Estimates, from a fitted model

compound | ML-estimated characteristic Debye temperature [kelvins]
NdPt4Al = 270
Ir0.5626P0.0174Rh0.36Se2 = 240
Ce0.0769Fe0.3873Sn0.0204Ga0.5154 (Immm) = 350
LaBiK4 = 130
HoEr6Ni12Ag4Au2 = 270
LaBiTeSO = 200
Re3Si = 320
BaSi2Rh2 = 300
InCo3Sb (Pm-3m) = 310
TaTiVB (Im-3m) = 460
Ca3Pt4 = 230
YSi3Au = 370
Pr2As7Ru12 = 340
Mn0.2O2Si0.8 = 550
Dy2Rh3Mg5 = 240
Li4SmCd = 220
K2Ag2PbSe4 = 160
Er7As4 = 260
CaP2O4 (P42/mnm) = 410
SIrSi (Pnma) = 440
BaSr3SiIrO8 = 350
Ba2Mn2Ni(SeO)2 = 230
SmFe9.8Mo2.2 = 370
BaLiCeTe3 = 170